Compound & Space group & Case & Theory & Remark & Result \\
\hline
PtSiS & Pca2$_1$, orthorhombic & - & ML-r2SCAN meta-GGA & - & optical dielectric constant 14.1 \\
amorphous P60Zr27Ti11Sr2 oxide & - & - & ML-r²SCAN+rVV10 & a learned potential made the glass & density 3.34 g/cm^3 \\
amorphous InGeO$_x$ (In:Ge = 74:26) & - & - & ML-r²SCAN+rVV10 & a learned potential made the glass & elastic modulus (E) 100 GPa \\
Ni4RhFe3 & P4/mmm & - & ML-r2SCAN meta-GGA & - & plasma energy 5.88 eV \\
In$_2$Mg$_2$S$_5$ & P-3m1, trigonal & - & ML-r²SCAN+rVV10 & - & mean κ$_{lat}$ at 300 K with no phonon–isotope scattering (r2SCAN phonon BTE) 6.1 W m-1 K-1 \\
TiGe & Pmmm & Ti and Ge on each other's sites, charge: 0 & ML-r2SCAN meta-GGA & - & formation energy of a pair of neighbouring anti-site defects 3.31 eV \\
Y4Al2O9 & P21/c & Zr on Y's site & ML-r²SCAN with HSE06 band edges & further charges may be stable & (-1/0) acceptor level above the valence band 5.56 eV \\
PtY & Pnma, orthorhombic & - & ML-r2SCAN meta-GGA & - & average linear thermal expansivity at T = 300 K 10.3 10⁻⁶/K \\
KCl(110) (rock salt type) covered by W(110) & - & - & ML-r²SCAN+rVV10 & this method failed a lab check & interface separation energy 0.54 J/m^2 \\
diamond(111)–MoSi$_2$ interface & - & - & ML-r²SCAN with HSE06 band edges & this method failed a lab check & φ$_{Bn}$ 4.40 eV \\
Bi$_4$AlGaCs$_4$ & Pnma, orthorhombic & - & ML-r²SCAN and r²SCAN+rVV10 & - & static dielectric constant 10.9 \\
amorphous Hf-Zr-Sc-O-N (cation ratio Hf:Zr:Sc = 73:20:7, N/(N+O) = 0.36) & - & - & ML-r²SCAN+rVV10 & a learned potential made the glass & density 8.70 g/cm^3 \\
TbPt2Si & Pnma & - & ML-r2SCAN meta-GGA & - & plasma energy 2.81 eV \\
Al$_2$Mn$_7$Sc$_2$Si$_3$N$_2$ & C2/m, monoclinic & - & ML-r2SCAN meta-GGA & - & predicted E$_{gap}$ 0.00 eV \\
La in Ni at 850 K & - & - & ML-r2SCAN meta-GGA & - & ΔG$_{seg}$ at grain boundaries -2.19 eV \\
1L ZrSe$_2$ supported on NbS$_2$ & - & - & ML-r²SCAN+rVV10 with HSE06 band edges & this method failed a lab check & φ$_{Bn}$ 1.05 eV \\
Al$_3$Ta$_{15}$Sc$_2$N$_{30}$ & R3, rhombohedral & - & ML-HSE06 with spin-orbit coupling where it matters, over all directions & - & effective mass of electrons 0.80 mₑ \\
TaPtS$_2$ & P3m1, trigonal & - & ML-r2SCAN meta-GGA & - & formation energy -0.81 eV/atom \\
Sc$_2$Ir & P2$_1$/c, monoclinic & - & ML-GW (G0W0@r²SCAN) & - & predicted E$_{gap}$ 0.77 eV \\
InCrSr & P4/nmm, tetragonal & - & ML-r²SCAN+rVV10 & - & shear elastic modulus 21.2 GPa \\
(111) Ni$_3$Fe surface & Pm-3m, cubic & - & ML-BEEF-vdW, on RPBE's structures & - & H adsorption energy (BEEF-vdW) -0.46 eV \\
amorphous Ge24As18S35Te23 & - & - & ML-r²SCAN with HSE06's shift & a learned potential made the glass; this method failed a lab check & predicted Tauc band gap 1.08 eV \\
Ba solute in Au at 600 K & - & - & ML-r2SCAN meta-GGA & - & ΔG$_{seg}$ at grain boundaries -1.63 eV \\
Cs2K2ZnSb2 & R-3m & Tm on K's site & ML-HSE06 hybrid DFT & further charges may be stable; 4f levels left out & (0/+1) donor level above the valence band 1.36 eV \\